Approximate values from a learned model for possibly hypothetical materials.

With ML-r2SCAN+rVV10 with HSE06 band edges, we obtain for La₂O₃(0001) [P3̄m1] covered by Pd(111) [Fm3̄m] (remark: this method failed a lab check) an electron barrier of 2.92 eV.
With ML-r2SCAN+rVV10 with HSE06 band edges, we obtain for Cmcm TiSi2(010) on P42/mnm MgSb2O6(100) (remark: this method failed a lab check) an electron barrier of -0.31 eV.
With ML-r2SCAN+rVV10 with HSE06 band edges, we obtain for SiGe(110) [F4̄3m] covered by W₂C(101) [Pbcn] (remark: this method failed a lab check) an electron barrier of 0.76 eV.
With ML-r2SCAN+rVV10 with HSE06 band edges, we obtain for I41md NbP(101) on F-43m BAs(100), fit 3 (remark: this method failed a lab check) an electron barrier of 1.29 eV.
Calculations on BaF₂(110) [Fm3̄m] covered by Au(111) [Fm3̄m], lattice match 3 with ML-r2SCAN+rVV10 with HSE06 band edges (remark: this method failed a lab check) yield an electron barrier of 4.75 eV.
Calculations on BeO(101̄0) [P6₃mc] covered by YIr₂(100) [Fd3̄m] with ML-r2SCAN+rVV10 with HSE06 band edges (remark: this method failed a lab check) yield an electron barrier of 4.93 eV.
With ML-r2SCAN+rVV10 with HSE06 band edges, we obtain for MoSe₂(0001) [P6₃/mmc] covered by Na(110) [Im3̄m] (remark: this method failed a lab check) an electron barrier of 0.39 eV.
Calculations on BaF₂(110) [Fm3̄m] covered by Cu(100) [Fm3̄m], lattice match 3 with ML-r2SCAN+rVV10 with HSE06 band edges (remark: this method failed a lab check) yield an electron barrier of 3.30 eV.
Calculations on Cu₂ZnGeS₄(001) [I4̄2m] covered by TaO₂(100) [P4₂/mnm] with ML-r2SCAN+rVV10 with HSE06 band edges (remark: this method failed a lab check) yield an electron barrier of 0.89 eV.
With ML-r2SCAN+rVV10 with HSE06 band edges, we obtain for ScAlN₂(010) [Pmc2₁] [wurtzite (10-10)] covered by Ta₂C(011̄1) [P3̄m1] (remark: this method failed a lab check) an electron barrier of 1.72 eV.
With ML-r2SCAN+rVV10 with HSE06 band edges, we obtain for SiO₂(100) [I4̄2d] covered by NbN(101̄2) [P6̄m2] (remark: this method failed a lab check) an electron barrier of 2.85 eV.
With ML-r2SCAN+rVV10 with HSE06 band edges, we obtain for Fm-3m TaN(100) on R-3m RbYS2(0001) (remark: this method failed a lab check) an electron barrier of 2.86 eV.